Values estimated by a neural network for materials that may not exist (not simulated directly):

[ML-r²SCAN] Ti2Pd8Ge [Immm], (Ge_Pd + Pd_Ge) defect complex, charge: 0: formation energy of a close antisite pair = 1.13 eV
[ML-r²SCAN] Cr [Im-3m], isolated Cu impurity: enthalpy of dissolution of the solute from its elemental form = 0.90 eV
[ML-r2SCAN+rVV10 with HSE06 band edges] Cu2HgSiTe3S [Cm], P on Si's site, in the growth that favours it most (remark: further charges may be stable): formation energy ΔE_f with the Fermi level at the center of the bandgap = 1.47 eV
[ML-r²SCAN] Li7Nb7WO24 [R3]: hole effective mass m_p* = 5.0 m0